In place of calculations or measurements, all entries below give a machine-learned model's estimate of what the named method would yield. Some random noise has been added.

For a complex of a substitutional palladium impurity at the boron site and a substitutional scandium impurity at the boron site in cubic boron monoarsenide, we find the surrogate HSE06 hybrid DFT binding energy (positive if they attract) (between neutral defects) to be 1.0 eV.
For a vacancy of S next to Hf on W's site in 2H-WS2 (P63/mmc), we find the surrogate HSE06 hybrid DFT pair binding energy (neutral defects, energy cost of separating the pair) to be about 0.4 eV.
For a Ti self-interstitial neighboring Fe at an interstitial site (Tiᵢ–Feᵢ) in anatase titanium(IV) oxide (I4₁/amd), the E_bind (neutral pair from neutral constituents, positive = bound) expected from surrogate HSE06 hybrid DFT is 0.2 eV.
According to surrogate HSE06 hybrid DFT, the pairing energy for neutral defects (energy released on pairing) for interstitial Ni complexed with a Zr dopant on a Si site (Niᵢ–Zr(Si)) in 3C-SiC (F4̄3m) equals 0.99 eV.
Checked the surrogate HSE06 hybrid DFT binding energy (positive if they attract) (between neutral defects) for a vacancy–Mo defect pair (Va(O)–Mo(Zr)) in monoclinic zirconia (#14) and got about 2.4 eV.
Our surrogate HSE06 hybrid DFT estimate of the complex binding energy (positive = bound) for neutral pair from neutral constituents for a pair made of substitutional Ge on the Mg site and substitutional Cl on the O site (GeMg–ClO) in magnesia (MgO) is about 0.7 eV.
Property: complex binding energy for neutral defects (positive means attraction); system: Sb on In's site next to interstitial Zr in zinc-blende InP (F-43m); surrogate HSE06 hybrid DFT value: 1.2 eV.
In the case of the N-N pair (N_O–N_i) in rutile tin dioxide (No. 136), the pair binding energy (neutral pair from neutral constituents, energy cost of separating the pair) from surrogate HSE06 hybrid DFT is 3.2 eV.
Question: For a zinc–carbon defect pair (Zn_i–C_i) in cubic gallium arsenide, what is the binding energy (positive if they attract) (between neutral defects) in surrogate HSE06 hybrid DFT? Answer: about 1.79 eV.
The complex binding energy (positive = bound) for neutral pair from neutral constituents for the Cr–As complex (Cr(In)–As(O)) in cubic In2O3, according to surrogate HSE06 hybrid DFT, is 0.2 eV.
Entry for C on N's site next to Co on B's site in h-BN (P63/mmc): surrogate HSE06 hybrid DFT binding energy (positive if they attract) (between neutral defects) = 1.98 eV.
Checked the surrogate HSE06 hybrid DFT binding energy (positive if they attract) (between neutral defects) for an Au_i-Se_O pair in cubic scandia (No. 206) and got 0.5 eV.
Here the pairwise binding energy for an extra B atom on the monolayer with the Ru adatom as its nearest neighbour in 1L WSe$_2$ (remark: all defects neutral) is given by surrogate HSE06 hybrid DFT as 2.9 eV.
Next is C on O's site next to Nb on In's site in bixbyite In2O3 (Ia-3), where surrogate HSE06 hybrid DFT puts the pair binding energy (positive means attraction) for neutral defects at 1.7 eV.
